Surrogate-model predictions

According to ML-HSE, C on Al's site next to Te on O's site in alpha-Al2O3 (R-3c) (remark: shallow levels aren't counted) has a (1+/3+) transition level below the conduction band of 6.56 eV.

At the ML-predicted HSE level, the Ca–Ga complex (Ca<sub>Al</sub>–Ga<sub>Al</sub>) in cubic aluminum arsenide shows an E<sub>bind</sub> for (Ca<sub>Al</sub>–Ga<sub>Al</sub>)<sup>0</sup> formed from Ca<sub>Al</sub><sup>0</sup> + Ga<sub>Al</sub><sup>0</sup> (positive = bound) of 0.08 eV.

According to surrogate r²SCAN, As migration by the vacancy mechanism in TiN (Fm-3m) (rock-salt, on Ti's site, paired with a vacancy of Ti) has a migration barrier of 3.43 eV.

At the surrogate HSE level, In on Ga's site next to interstitial K in zinc-blende GaAs (F-43m) shows an E<sub>bind</sub> for neutral defects (positive = bound) of 0.05 eV.

According to ML-estimated HSE, the Be–N complex (Be<sub>Si</sub>–N<sub>i</sub>) in β-silicon carbide (remark: shallow levels aren't counted) has a (1+/2+) double donor level above the valence band of 0.09 eV.

According to ML-estimated HSE, the Si–Cr complex (Si<sub>O</sub>–Cr<sub>i</sub>) in monoclinic hafnia has an E<sub>bind</sub> for E<sub>F</sub> = E<sub>v</sub> + E<sub>g</sub>/2 (positive = bound) of 1.77 eV.

According to estimated HSE, the Cu–K complex (Cu<sub>i</sub>–K<sub>i</sub>) in α-gallium nitride has an E<sub>bind</sub> for (Cu<sub>i</sub>–K<sub>i</sub>)<sup>0</sup> formed from Cu<sub>i</sub><sup>1-</sup> + K<sub>i</sub><sup>1+</sup> (positive = bound) of 0.91 eV.

According to estimated r²SCAN, migration of the In interstitial in garnet YAG (charge state +1) has a migration barrier of 0.76 eV.